Output of a DFT surrogate for known or invented materials

We ran ML-DFT-r2SCAN on Zr3Co3Ir2Si (P-62m) and found that its tensile modulus is 206 GPa.
When AlNO4 (P21) is calculated with ML-DFT-r2SCAN, the largest longitudinal component of the piezoelectric stress tensor in any direction is 0.13 C/m².
When La4Nd2Ga2C (P21/c) is calculated with ML-DFT-r2SCAN (remark: 4f moments left out), the net magnetization is 0.065 μB/atom.
When C14H8CoN8 (Cc) is calculated with ML-r²SCAN+rVV10, the B/G ratio is 2.68.
We ran ML-DFT-r2SCAN on BaGe (Cmcm) and found that its elastic modulus c33 is 67 GPa.
When Im-3m W(110) on P-31m BaSb2O6(10-11) is calculated with ML-r²SCAN+rVV10, the shortest interatomic distance across the interface is 1.98 Å.
When SbV2N7 (Pa-3) is calculated with ML-r²SCAN+U, the elastic modulus c12 is 48 GPa.
When Mg4ZrGa18IrPd (F-43m) is calculated with ML-DFT-r2SCAN, the optical reflectivity R at 650 nm is 68.7 %.